{"formula": "Sc7In", "sg": "Cmcm", "case": "Sc_In–In_Sc double antisite, charge: 0", "xc": "ML-r²SCAN", "energy cost of swapping two nearby atoms [eV]": 0.92}
{"formula": "Cu3Au (111)/Al-terminated Ti3AlC2 (0001) (312 MAX structure) interface", "xc": "ML-r2SCAN+rVV10", "remark": "this method failed a lab check", "interfacial work of separation [J m⁻²]": 3.10}
{"formula": "Mo", "sg": "Im-3m", "case": "dilute Pd solute", "xc": "ML-r²SCAN", "dissolution energy from the elemental solute [eV]": 0.95}
{"formula": "BaMg2In2", "sg": "I4/mmm", "xc": "ML-r2SCAN+rVV10", "formation energy per atom [eV/atom]": -0.42}
{"formula": "amorphous B56Ga28H16 at 2.434 g/cm³", "xc": "ML-r2SCAN+rVV10", "remark": "a learned potential made the glass", "E_form [eV/atom]": 0.20}
{"formula": "AlGe2AsO8(102) surface", "sg": "I-42d", "xc": "ML-r²SCAN", "surface energy σ [J m⁻²]": 1.06}
{"formula": "rhombohedral MoS2 (0001)/Ta3N5 (110) interface", "xc": "ML-r2SCAN+rVV10", "remark": "this method failed a lab check", "interfacial work of separation [J m⁻²]": 0.46}
{"formula": "LiNiAu2O6", "sg": "C2/m", "case": "(001) surface", "xc": "ML-r²SCAN", "surface energy σ [J m⁻²]": 0.35}